Within ML-r²SCAN, BaSr2Cu3P3 (space group P63/mmc) (remark: without LO-TO splitting) is found to have a highest zone-center phonon of 281 cm⁻¹.